According to ML-DFT-HSE06, the Ba₃Sr₂Si₂As₆ (001) surface [C2/c, #15] (from the bulk band edges) has an ionization energy of 3.6 eV.

At the ML-DFT-r2SCAN level, the K₆TlCd₃Sb₃P₂ (001) surface [Pnma, #62] (from the bulk band edges) shows an ionization energy of 2.5 eV.

At the ML-DFT-HSE06 level, the SrMgO₂ (210) surface [Pnma, #62] (from the bulk band edges) shows an ionization energy of 5.6 eV.

According to ML-DFT-HSE06, the Sr₄N₂Se (130) surface [Cmcm, #63] (from the bulk band edges) has an ionization energy of 3.1 eV.